Estimated by a model fitted to DFT

compound & space group & case & functional & remark & result \\
\hline
AlAs & - & Ge at the Al position neighboring a missing As atom & surrogate HSE06 hybrid DFT & shallow levels aren't counted & transition level above valence band (+2/0) 0.91 eV \\
baddeleyite (ZrO$_2$) & - & Ga at the Zr position neighboring the O self-interstitial & ML-estimated HSE06 hybrid DFT & shallow levels aren't counted & transition level above valence band (0/-1) 1.46 eV \\
GaN & - & interstitial Mn neighboring interstitial O & ML-HSE06 hybrid DFT & shallow levels aren't counted & transition level above valence band (+1/0) 2.13 eV \\
alpha-Al$_2$O$_3$ & R$\bar{3}$c, no. 167 & Si at the Al position neighboring interstitial N & surrogate HSE06 hybrid DFT & shallow levels aren't counted & transition level above valence band (+3/+2) 1.04 eV \\
cubic ZnS & - & Mg at the Zn position neighboring interstitial Co & ML-predicted HSE06 hybrid DFT & shallow levels aren't counted & transition level above valence band (+2/+1) 0.62 eV \\
2H-WS$_2$ & - & C at the S position neighboring interstitial Li & ML-HSE06 hybrid DFT & shallow levels aren't counted & transition level above valence band (0/-1) 0.47 eV \\
HfZrO4 & Pc & Ag on Zr's site next to Ta on Hf's site, an ordered alloy & ML-predicted HSE06 hybrid DFT & shallow levels aren't counted & transition level above valence band (+1/0) 0.71 eV \\
zinc blende Si$_{0.5}$Ge$_{0.5}$ & F$\bar{4}$3m, no. 216 & Cd at the Ge position neighboring Sb at the Si position, an ordered alloy & ML-HSE06 hybrid DFT & shallow levels aren't counted & transition level above valence band (0/-1) 0.19 eV \\
tetragonal HfSiO$_4$ & I4$_1$/amd, no. 141 & Cd at the Hf position neighboring Mg at the Hf position & surrogate HSE06 hybrid DFT & shallow levels aren't counted & transition level above valence band (+1/0) 0.23 eV \\
alpha-quartz SiO$_2$ & - & N at the O position neighboring interstitial Cr & surrogate HSE06 hybrid DFT & shallow levels aren't counted & transition level above valence band (+1/0) 4.33 eV \\
diamond cubic Si & Fd-3m & Re on Si's site next to S on Si's site & surrogate HSE06 hybrid DFT & shallow levels aren't counted & transition level above valence band (+2/+1) 0.45 eV \\
HfO2 & Pca21 & Ca on Hf's site next to Sc on Hf's site & surrogate HSE06 hybrid DFT & shallow levels aren't counted & transition level above valence band (0/-1) 0.96 eV \\